ML-r²SCAN+rVV10 predicts that tetragonal PuTeSe2S2 [I4_1/amd] has a universal anisotropic index of 2.48.
ML-DFT-r2SCAN predicts that orthorhombic ScGa2S4 [Imma] has an interband part of Im ε(ω) at a photon energy of 1.5 eV of 1.55.
ML-DFT-r2SCAN gives orthorhombic CuAuGa3 [Cmcm] a R at λ = 650 nm of 71.0 %.
ML-r²SCAN+rVV10 predicts that Ba3AgBiSe6 [R-3c] has a theoretical density of 6.14 g/cc.